Y2Se3 [Ia-3], P on Se's site | ML-r2SCAN+rVV10 with HSE06 band edges (remark: further charges may be stable) | (-1/0) acceptor level above the valence band 0.87 eV